Rough figures, taken from calculations and perturbed at random

approximate HSE06 predicts that the C_Al-V_Al complex in α-Al2O3 (remark: v_Al(+2) can rearrange into a lower defect; the host may rearrange around v_Al(+2); v_Al can rearrange into a lower defect) has a binding energy of the +3 complex of 0.5 eV.
approximate HSE06 predicts that a nearest-neighbor pair of a Zr atom occupying a Hf site and Ta replacing a Hf atom in monoclinic HfO2 has a binding energy (positive if they attract) (Ta_Hf(-1) + Zr_Hf(0) → Ta_Hf–Zr_Hf(-1)) of -0.09 eV.
approximate HSE06 gives the Li_Ga-Zr_Ga pair in β-Ga2O3 an energy gain upon Li_Ga(0) + Zr_Ga(+1) → Li_Ga–Zr_Ga(+1) of 0.2 eV.
approximate HSE06 gives the Si_In-Ti_In complex in bixbyite In2O3 a binding energy (positive if they attract) (Fermi level at the host's own trapped hole's level) of 0.29 eV.
approximate HSE06 gives substitutional C on the Ge site and C on the Ge sublattice on neighbouring sites in α-Ge a binding energy of the complex formed via C_Ge(0) + C_Ge(0) + 2 e⁻ → C_Ge–C_Ge(-2) of -0.86 eV.
approximate HSE06 predicts that a vacancy on the O sublattice in the first coordination shell of the Hf-on-Y substitution in C-type Y2O3 has a binding energy (positive if they attract) (Fermi level at mid-gap) of -0.85 eV.
approximate DFT-HSE06 predicts that a substitutional vanadium impurity at the Si site next to a substitutional F impurity at the C site in 4H-SiC has a binding energy of the complex (positive means attraction) for (F_C–vanadium_Si)³⁺ from F_C³⁺ + vanadium_Si⁰ of 1.21 eV.
approximate HSE06 gives a nearest-neighbor pair of interstitial hydrogen and phosphorus in place of one silicon atom in HfSiO4 (I41/amd) a defect-pair binding energy for P_Si(+1) + H_i(+1) → P_Si–H_i(+2) of -0.42 eV.
approximate HSE06 predicts that Ta occupying one Zr site directly beside the Cl_O substitutional defect in monoclinic ZrO2 has a charge-neutral pair binding energy of 0.37 eV.
approximate HSE06 gives interstitial C next to interstitial N in silicon a binding energy (positive if they attract) (C_i(0) + N_i(0) → C_i–N_i(0)) of 3.62 eV.
approximate HSE06 gives the V_Ga defect and substitutional Si on the Sb site side by side in GaSb-I (remark: Si_Sb–v_Ga can rearrange into a lower defect) a pair binding energy at total charge -3 of -0.94 eV.
approximate HSE06 predicts that the Hf_Al-N_i complex in wurtzite AlN has a binding energy in the neutral charge state of 3.83 eV.
approximate HSE06 predicts that Na on Zn's site next to S on O's site in wurtzite ZnO (remark: Na_Zn–S_O(+5) can rearrange into a lower defect; the host may rearrange around Na_Zn–S_O(+5); Na_Zn–S_O(+5) may not be converged; a level of Na_Zn may be missing; the host may rearrange around S_O(+2)) has a binding energy with the Fermi level at the valence band's top of 4.35 eV.
approximate HSE06 predicts that a vacancy of O next to interstitial H in MgO (Fm-3m) has a binding energy (positive if they attract) (Fermi level at the valence band's top) of -0.92 eV.
approximate HSE06 predicts that a complex of a Sc_Ga substitution and Sn substituting for Ga in wurtzite GaN (P63mc) has a charge-conserving binding energy for Sc_Ga(0) + Sn_Ga(+1) → Sc_Ga–Sn_Ga(+1) of -0.18 eV.
approximate HSE06 gives a H atom at an interstitial site beside a vacant As site in zinc-blende GaAs (remark: v_As–H_i can rearrange into a lower defect; v_As can rearrange into a lower defect) a binding energy (positive if they attract) (v_As(+1) + H_i(+1) → v_As–H_i(+2)) of 1.08 eV.